Surrogate-model predictions

SiO2(110) (I-42d) grown on LiOH(001) / ML-predicted r2SCAN+rVV10 / ideal work of separation 2.08 J/m^2
Hf3AlN(010) grown on BaSb2O6(11-20) / ML-predicted r2SCAN+rVV10 (remark: this method failed a lab check: work of separation) / ideal work of separation 4.21 J/m^2
P6/mmm VB2(10-11) on Im-3m Fe(110) / ML-predicted r2SCAN+rVV10 / ideal work of separation 4.71 J/m^2
cubic GeTe(100) grown on MgSe2(100) / ML-predicted r2SCAN+rVV10 / ideal work of separation 0.36 J/m^2
Hf2Si(211) grown on Nb(110) / ML-predicted r2SCAN+rVV10 / ideal work of separation 4.35 J/m^2
VFeSb(110) grown on tetragonal PbTiO3(100) / ML-predicted r2SCAN+rVV10 / ideal work of separation 1.61 J/m^2
P6/mmm LaCu2(10-11) on Pnma LaRhO3(001) / ML-predicted r2SCAN+rVV10 (remark: this method failed a lab check: work of separation) / ideal work of separation 3 J/m^2
O-terminated PtCoO2(0001) (delafossite type) covered by Sn(100) / ML-predicted r2SCAN+rVV10 (remark: this method has passed no lab check, and failed one on pairs that react) / ideal work of separation 2.47 J/m^2
Fm-3m NbC(100) on P41212 SiO2(001) / ML-predicted r2SCAN+rVV10 (remark: this method failed a lab check: work of separation) / ideal work of separation 1.42 J/m^2
CoAl(100) grown on AlInAs2(100) [zincblende (110)] / ML-predicted r2SCAN+rVV10 (remark: this method failed a lab check: work of separation) / ideal work of separation 3.63 J/m^2
Cu2MgSiSe4(010) grown on YOF(0001) / ML-predicted r2SCAN+rVV10 / ideal work of separation 0.32 J/m^2
Pm-3m VRh3(100) on Cmc21 SrBi2Ta2O9(100) / ML-predicted r2SCAN+rVV10 (remark: this method failed a lab check: work of separation) / ideal work of separation 3.34 J/m^2
Rh(111) on V-ended SrVO3(001) (cubic perovskite structure) / ML-predicted r2SCAN+rVV10 (remark: this method has passed no lab check, and failed one on pairs that react) / ideal work of separation 1.85 J/m^2
Pnma Ni2Ge(001) on R-3m MgAl2Se4(0001) / ML-predicted r2SCAN+rVV10 (remark: this method failed a lab check: work of separation) / ideal work of separation 0.78 J/m^2
Sr(10-11) grown on WC(10-10) / ML-predicted r2SCAN+rVV10 / ideal work of separation 2.63 J/m^2
AlB2(10-11) grown on GeSe(100) / ML-predicted r2SCAN+rVV10 (remark: this method failed a lab check: work of separation) / ideal work of separation 0.58 J/m^2